Estimates from a network trained on simulations for materials that may not exist (not calculations).

compound & space group & system & functional & surface energy γ [J m⁻²] \\
\hline
Si2 Sm1 Ti2 & Pnma & (001) face & ML-r2SCAN & 1.65 \\